# Estimates from a network trained on simulations

Compound; Theory; Remark; Reversible work of separation per unit interface area [J m-2]
bilayer GaNH3I; ML-r2SCAN+rVV10; this method failed a lab check; 0.29
bilayer Zr5As2Te4; ML-r2SCAN+rVV10; this method failed a lab check; 0.38
bilayer TiNBr; ML-r2SCAN+rVV10; this method failed a lab check; 0.25
bilayer NbS2Br2; ML-r2SCAN+rVV10; this method failed a lab check; 0.22
bilayer La2PBr2; ML-r2SCAN+rVV10; this method failed a lab check; 0.20
bilayer Co(OI)2; ML-r2SCAN+rVV10; this method failed a lab check; 0.28
bilayer Ag2IF(H2O); ML-r2SCAN+rVV10; this method failed a lab check; 0.57
bilayer TaNiTe2; ML-r2SCAN+rVV10; this method failed a lab check; 0.37